Estimated by a model fitted to DFT

compound; theory; remark; work of separation W_sep [J/m^2]
Fm-3m copper (100)/Fm-3m actinium (100); ML-r2SCAN+rVV10; -; 2.33
Fm-3m KF(100) on F-43m NbFeSb(100); ML-r2SCAN+rVV10; -; 0.57
Pm-3m ScPt(110) on Pnnm Ti2Se(100); ML-r2SCAN+rVV10; -; 2.58
calcium (001) coating on dimolybdenum carbide (110); ML-r2SCAN+rVV10; this method has passed no lab check, and failed one on pairs that react; 2.46
P-6m2 zirconium monotelluride (10-11)/P2₁2₁2 Pd₇Se₄ (010); ML-r2SCAN+rVV10; -; 2.76
C2 Ni₅Ge₃ (100)/Pbam red lead (110); ML-r2SCAN+rVV10; this method failed a lab check: work of separation; 1.16
Fm-3m silver (100)/Pm-3m YAg (100); ML-r2SCAN+rVV10; -; 2.39
Pm-3m TmTl (111)/R-3m Ba₂PCl (0001); ML-r2SCAN+rVV10; this method failed a lab check: work of separation; 0.93